# A fitted model's guesses

Within ML-DFT-r2SCAN, RhSc (P2_1/m, No. 11) is found to have a shear modulus of 51 GPa.
Within ML-r²SCAN with HSE06 band edges, interstitial H in BaO (Fm-3m) (remark: further charges may be stable) is found to have a transition level above valence band (+1/0) of 2.9 eV.
Within ML-r²SCAN+rVV10, amorphous silicon boron zirconium oxide (Si0.61B0.24Zr0.15O1.88) (remark: a learned potential made the glass) is found to have a formation energy of -3.0 eV/atom.
the Tl (10-10)/ML MoSi2N4 contact was studied in ML-r²SCAN+rVV10, where its unrelaxed work of separation equals 0.3 J/m².
the Mg (10-10)/ML ZrSe2 contact was studied in ML-r²SCAN+rVV10, where its unrelaxed work of separation equals 0.8 J/m².
Al2B28Sc (P1, No. 1) was studied in ML-r²SCANh, where its static permittivity equals 16.
Within ML-r²SCAN+rVV10 with HSE06 band edges, Fddd TiGe2(111) on Pmc21 AlInN2(100) [wurtzite (11-20)] (remark: this method failed a lab check) is found to have an electron barrier of 0.5 eV.
Within ML-r²SCAN+rVV10, ZrO2-TiO2-HfO2-BaO glass (molar ratio 46:29:17:8) (remark: a learned potential made the glass) is found to have a formation energy of -3.6 eV/atom.
Within ML-r²SCAN+U, K3NaAl16Fe4O32 (P2/m) (remark: without LO-TO splitting) is found to have a top optical phonon of 935 cm-1.
Ba3Zr2TiO9 (P-3m1) was studied in ML-DFT-r2SCAN, where its static permittivity equals 86.
MnSO4·H2O (C2/c) was studied in ML-DFT-HSE06, where its estimated band gap equals 5.7 eV.
amorphous Mn73N7B14Zr6 was studied in ML-DFT-r2SCAN (remark: a learned potential made the glass), where its formation energy equals 0.0 eV/atom.
a-Ho0.7Al0.3O1.09N0.27 on a GaN substrate was studied in ML-r²SCAN with hybrid band edges (remark: a learned potential made the glass; this method failed a lab check; 4f levels left out), where its electron barrier equals 1.4 eV.
Within ML-DFT-r2SCAN, Be2K2O3 (C2/m, No. 12) (remark: without LO-TO splitting) is found to have a top optical phonon of 1121 cm-1.
Within ML-DFT-r2SCAN, GeK2MgO4 (Pc, No. 7) is found to have a static permittivity of 7.
amorphous Fe-Sb-Ge (25 at.% Sb and 21 at.% Ge, balance Fe) was studied in ML-r²SCAN+rVV10 (remark: a learned potential made the glass), where its Young's modulus equals 74 GPa.
amorphous As24Ag21S55 was studied in ML-r²SCAN+rVV10 (remark: a learned potential made the glass), where its formation energy equals -0.1 eV/atom.
RuAl(110) on NbC(110) (rock salt structure) was studied in ML-r²SCAN+rVV10 (remark: this method failed a lab check), where its work of separation equals 4.3 J/m².
Within ML-r²SCAN+rVV10 with HSE06 band edges, monolayer PtS2 on Cd(0001) (remark: this method failed a lab check) is found to have an electron barrier of 0.6 eV.
Mg and Pt on each other's sites in Mg3Pt (Pm-3m) (charge: 0) was studied in ML-DFT-r2SCAN, where its energy to exchange two nearby atoms equals 2.0 eV.
Within ML-r²SCAN+rVV10 with HSE06 band edges, hexagonal LaSeF (0001) with a cubic La2Hf2O7 (110) overlayer is found to have a valence offset (film less substrate) of -2.0 eV.
Within ML-DFT-r2SCAN, Zr2VAl6 (C222) is found to have a shear modulus of 86 GPa.
a-Al0.6Zr0.4O1.7 on a ML MoSe2 substrate was studied in ML-r²SCAN with hybrid band edges (remark: a learned potential made the glass; this method failed a lab check), where its electron barrier equals 1.7 eV.
C2NiCoO6 (R-3) (at 300 K) was studied in ML-r²SCAN+U, where its isotopically pure lattice thermal conductivity equals 12 W/(m K).
Within ML-DFT-r2SCAN, PdIn in contact with CdSe (000-1) is found to have an interface energy of 0.7 J/m².
amorphous Fe-B-C (22 at.% B and 4 at.% C, balance Fe) was studied in ML-DFT-r2SCAN (remark: a learned potential made the glass), where its density equals 7.3 g/cm³.
Sr2PrSc (P4mm) was studied in ML-DFT-r2SCAN, where its energy of formation equals 0.1 eV/atom.
Within ML-DFT-r2SCAN, the Te–In antisite pair in In2Se4Te (I4/m, No. 87) (charge: 0) is found to have an energy to exchange two nearby atoms of 1.8 eV.
A dilute Sn solute in Sc (Im-3m) was studied in ML-DFT-r2SCAN, where its heat of solution from its element equals -1.8 eV.
BaNNa (Pca2_1, No. 29) was studied in ML-G0W0 with spin-orbit coupling, where its estimated band gap equals 1.3 eV.
Within an ML model of the study of adsorption in HSE06+D4 (starting from r²SCAN's structures), the (01-11) surface plane of Ga3Gd2Ni (P-3m1, No. 164) is found to have an adsorption energy of Cl by HSE06+D4 of -2.5 eV.
Within ML-DFT-r2SCAN, amorphous As60La40 oxide (remark: a learned potential made the glass) is found to have a formation energy of -2.6 eV/atom.